Machine-learning estimates for real and hypothetical materials

crystal, symmetry, system, method, result
NiNbSbO6(112) slab, "P-1, no. 2", from the bulk band edges, ML-r²SCAN, electron affinity 4.96 eV
KPt2Te3, "R-3m, no. 166", -, ML-r²SCAN, F_vib including zero-point energy at 100 K 13.8 meV/atom